Within ML-r²SCAN, Al$_{2}$(CN$_{2}$)$_{3}$ (R-3c) is found to have a mean phonon frequency of 665 cm-1.

ordered CsCdAs$_{0.5}$P$_{0.5}$ (P4mm) was studied in ML-r²SCAN+rVV10, where its mean phonon frequency equals 106 cm-1.

Within ML-r²SCAN+U, SrFeTa$_{2}$O$_{7}$ (P-1) is found to have a mean phonon frequency of 343 cm-1.

Ag$_{7}$NbO$_{6}$ (R3) was studied in ML-r²SCAN, where its mean phonon frequency equals 228 cm-1.

As$_{2}$Te$_{3}$ (R-3m) was studied in ML-r²SCAN+rVV10, where its mean phonon frequency equals 100 cm-1.

MgHg$_{2}$Te$_{3}$ (Imm2) was studied in ML-r²SCAN+rVV10, where its mean phonon frequency equals 108 cm-1.

Dy$_{3}$SeS$_{2}$Cl$_{3}$ (I-4m2) was studied in ML-r²SCAN, where its mean phonon frequency equals 165 cm-1.

Within ML-r²SCAN+U, Pb3Mn4Po3O12Se (P-43n) is found to have a mean phonon frequency of 274 cm-1.

Ra$_{3}$Sr$_{9}$Mo$_{8}$O$_{36}$ (Cm) was studied in ML-r²SCAN, where its mean phonon frequency equals 334 cm-1.

Ac2Hf2O7 (P-1) was studied in ML-r²SCAN, where its mean phonon frequency equals 305 cm-1.

V$_{2}$O$_{5}$ (P1) was studied in ML-r²SCAN, where its mean phonon frequency equals 419 cm-1.

K$_{2}$MnSbO$_{6}$ (P1) was studied in ML-r²SCAN+U, where its mean phonon frequency equals 335 cm-1.

NaCoO$_{2}$ (Pna2$_{1}$) was studied in ML-r²SCAN+U, where its mean phonon frequency equals 320 cm-1.

Within ML-r²SCAN, SeTi$_{2}$B$_{4}$ (Immm) is found to have a mean phonon frequency of 468 cm-1.

La$_{3}$Au (Cmcm) was studied in ML-r²SCAN, where its mean phonon frequency equals 71.3 cm-1.

Within ML-r²SCAN, YV$_{5}$Fe$_{2}$O$_{17}$ (C2) is found to have a mean phonon frequency of 397 cm-1.